Surrogate-model predictions

fcc Au(110)/α-Pt2Si(100) by ML-predicted r²SCAN+rVV10 -> work of interfacial separation 3 J/m^2
rock-salt NdSb(100)/cubic YbHg(100) by ML-predicted r²SCAN+rVV10 -> work of interfacial separation 1.4 J/m^2
cubic CoSi(100)/cubic ZnSe(110) by ML-predicted r²SCAN+rVV10 (remark: this method failed a lab check: work of separation) -> work of interfacial separation 0.9 J/m^2
Al3Sc(111) bonded to Li2SiO3(100) (lithium metasilicate type) by ML-predicted r²SCAN+rVV10 (remark: this method failed a lab check: a work of adhesion's change between two substrates) -> work of separation (WoS) 0.7 J/m^2
Pnnm Pd2B(010) on I41md NbP(103) by ML-predicted r²SCAN+rVV10 -> work of interfacial separation 2.3 J/m^2